Learned estimates of DFT results for possibly hypothetical materials (not calculations):

We ran ML-r2SCAN+rVV10 on amorphous Si71In29 oxide (remark: a learned potential made the glass) and found that its density ρ is 3.4 g/cm3.